Surrogate-model predictions

According to estimated HSE06, the La-on-Ga substitution paired with a single Ti atom replacing Ga at nearest-neighbour distance in wurtzite GaN has a binding energy for La_Ga(0) + Ti_Ga(0) → La_Ga–Ti_Ga(0) of 0.19 eV.

According to estimated HSE06, vacancy-assisted F on S sites (with V_S), q = +3 in zinc-blende ZnS has a migration enthalpy of 1.59 eV.

At the ML-predicted HSE06 level, Ta on Zn's site next to interstitial N in wurtzite ZnO shows a binding energy with the Fermi level at the conduction band's bottom of 1.59 eV.

At the ML-predicted HSE06 level, fluorine substituting for arsenic next to a gallium atom occupying an arsenic site in zinc-blende GaAs (F-43m) (remark: shallow levels aren't counted) shows a 0/-2 level, VBM-referenced of 1.16 eV.

According to ML-HSE06, a nearest-neighbor pair of a F atom occupying an O site and a Cu_Hf substitution in monoclinic HfO2 (remark: shallow levels aren't counted) has a thermodynamic charge transition level (+1/0) from the valence band of 0.66 eV.

At the ML-predicted HSE06 level, C on O's site next to interstitial Na in bixbyite In2O3 (remark: shallow levels aren't counted) shows a 0/-1 charge-state transition energy above the VBM of 2.6 eV.

At the ML-estimated HSE06 level, Sn replacing a Si atom paired with a missing O atom in α-quartz SiO2 (remark: shallow levels aren't counted) shows a transition level above valence band (-1/-2) of 7.49 eV.

At the ML-estimated HSE06 level, Ge on C's site next to interstitial Cl in cubic diamond (C) shows an association energy for Ge_C(0) + Cl_i(-1) → Ge_C–Cl_i(-1) of 0.51 eV.